Estimates, from a fitted model

For each compound: ML-estimated thermal conductivity [W/(m K)]; ML-estimated energy of formation [eV/at.]; ML-estimated linear expansion coefficient [10⁻⁶/K]; ML-estimated bulk modulus [GPa]; ML-estimated Debye temperature Θ_D [kelvins]
ReBr₄ (Pbca, no. 61): 1.34 -0.46 28.4 13.2 121
YTa2ZnClO7: 1.68 -2.99 8.0 119 368
Fe₀.₀₄Co₀.₉₆Pt: 64 -0.13 13.7 232 318
Rb2BiAgBr6: 0.366 -1.22 25.2 23.4 139
NbCoSi: 10.8 -0.70 8.4 220 557
Y₂Zr₂O₇: 2.21 -3.84 9.1 167 582
HoGdO₃: 2.40 -3.86 9.2 148 399
SrAl2Ge (Pmmn): 11.3 -0.41 15.3 53 331
KBiTe₂: 0.78 -0.61 22.7 28.4 166
Hf₂WSeS₅: 5.3 -1.35 9.6 45.2 222
Sr₁.₀₀₈Mn₀.₀₀₃Cr₀.₀₀₀₁Fe₀.₀₀₄₉Ni₀.₉₈₄C₂O₆: 3.45 -2.01 14.5 91 473
Sc₀.₄₈Al₀.₅₂N: 14.5 -1.83 6.2 176 768
Cd₄GeO₆: 3.82 -1.51 9.3 129 333
Sc₀.₈₆Gd₁.₁₄Si₂O₇ (C2/m, no. 12): 3.96 -3.54 4.2 153 533
Cu₃AsO₄: 3.02 -0.92 10.7 87 321
Sb2Pb0.97Eu0.03O6: 4.92 -1.59 7.7 100 332